Compound & Space group & System & Theory & Remark & Result \\
\hline
In$_{0.625}$Ga$_{0.375}$As$_{0.125}$P$_{0.875}$/Al$_{0.5625}$Ga$_{0.4375}$As$_{0.875}$P$_{0.125}$ heterojunction, coherently strained to (110)-oriented GaAs & - & - & ML-HSE06 with spin–orbit coupling & this method failed a lab check & conduction band lineup (Al$_{0.5625}$Ga$_{0.4375}$As$_{0.875}$P$_{0.125}$ measured from In$_{0.625}$Ga$_{0.375}$As$_{0.125}$P$_{0.875}$) 0.29 eV \\
W$_{3}$Ni$_{2}$Cs$_{2}$O$_{12}$ & No. 198 & - & ML-r2SCAN & - & hole effective mass 26.2 mₑ \\
Ge/In$_{0.25}$Al$_{0.75}$As heterojunction, coherently strained to (001)-oriented Si & - & - & ML-HSE06 with spin–orbit coupling & this method failed a lab check & conduction band lineup (In$_{0.25}$Al$_{0.75}$As measured from Ge) -0.17 eV \\
a-AlSiBO$_{x}$N$_{y}$ (Al:Si:B = 43:39:18, O:N = 70:30) & - & - & ML-r²SCAN with HSE06's shift & a learned potential made the glass; this method failed a lab check & estimated Tauc band gap 5.43 eV \\
AgMgGaS3 & Cm & (010) surface & ML-r2SCAN & - & ionization potential (IP) 6.01 eV \\
Ba2OS & P4/nmm & interstitial S, in the growth that favours it most & ML-r²SCAN+rVV10 with HSE06 band edges & further charges may be stable & E$_{form}$ (E$_{F}$ at midgap) 1.80 eV \\
a-Sn$_{0.07}$As$_{0.21}$S$_{0.72}$ & - & - & ML-r²SCAN+rVV10 & a learned potential made the glass & formation energy E$_{f}$ -0.07 eV/atom \\
InAlSc$_{10}$Zr$_{3}$Mg$_{7}$ & No. 160 & - & ML-r2SCAN & - & estimated VBM–CBM gap 0.00 eV \\
Tl$_{2}$CuSe$_{4}$ & No. 13 & - & ML-HSE06 & - & estimated VBM–CBM gap 0.00 eV \\
P42/mnm MoO2(100) on I-43m Li3NbO4(100) & - & - & ML-r²SCAN+rVV10 & this method failed a lab check & ideal work of separation (W$_{sep}$) 0.59 J/m2 \\
CaHfNi2BiSb & P-4m2 & (001) surface, from the bulk band edges & ML-HSE06 & - & ionization potential (IP) 3.13 eV \\
olivine-type MnCaGeO$_{4}$ & - & - & ML-r²SCAN+U & without LO-TO splitting & top zone-centre optical mode 778 cm⁻¹ \\
BL FeBr & - & - & ML-r²SCAN+rVV10 & this method failed a lab check & work of adhesion (W$_{ad}$) 0.240 J/m2 \\
GeO$_{4}$Se & No. 62 & - & ML-r2SCAN & - & CBM effective mass 0.62 mₑ \\
Al$_{0.9375}$Ga$_{0.0625}$As/In$_{0.1875}$Al$_{0.8125}$As heterojunction, coherently strained to (001)-oriented In$_{0.0625}$Ga$_{0.9375}$P & - & - & ML-HSE06 with spin–orbit coupling & this method failed a lab check & conduction band lineup (In$_{0.1875}$Al$_{0.8125}$As measured from Al$_{0.9375}$Ga$_{0.0625}$As) -0.05 eV \\
IrRhPtBiO$_{6}$ & No. 2 & - & ML-r2SCAN & - & E$_{form}$ -0.88 eV/atom \\